Surrogate-model predictions

At the estimated r²SCAN+rVV10 level, NbSi2(10-10) grown on AuZn(100) shows a work of separation per unit area of 2.7 J m-2.